| Crystal | Space group | Functional | Magnitude of the valence-band spin splitting [meV] |
|---|---|---|---|
| Al3PdNa3O8 | R-3m | ML-r2SCAN with spin–orbit coupling | 0.00 |
| Cd2Pa2Sr2Sb3P3 | C2/m | ML-r2SCAN with spin–orbit coupling | 0.00 |
| Al2Mg3Se6 | R3 | ML-r2SCAN with spin–orbit coupling | 14.31 |
| RhIn3Na4O8 | R-3m | ML-r2SCAN with spin–orbit coupling | 0.00 |
| Al2CaAs2O7 | R32 | ML-r2SCAN with spin–orbit coupling | 0.15 |
| Rb6Mo3Se4S2O6 | R3m | ML-r2SCAN with spin–orbit coupling | 0.08 |
| Zr5Sr4Ge4O22 | C2/m | ML-r2SCAN with spin–orbit coupling | 0.00 |
| SnP4O12 | C2/c | ML-r2SCAN with spin–orbit coupling | 0.00 |
| NbLi2KSe4 | Ama2 | ML-r2SCAN with spin–orbit coupling | 0.10 |
| Ca2SO5 | P21/c | ML-r2SCAN with spin–orbit coupling | 0.00 |
| Ir4H2P2OCl4 | P-421m | ML-r2SCAN with spin–orbit coupling | 23.67 |
| rubidium tetraselenotungstate (Rb2WSe4) | I-42m | ML-r2SCAN with spin–orbit coupling | 0.00 |
| AgBSe2 | I-42d | ML-r2SCAN with spin–orbit coupling | 48.37 |
| C28H18Br6 | P-1 | ML-r2SCAN with spin–orbit coupling | 0.00 |
| GaCa2SbO | P21/m | ML-r2SCAN with spin–orbit coupling | 0.00 |
| Sn4Cs3FrBr12 | Pmc21 | ML-r2SCAN with spin–orbit coupling | 2.47 |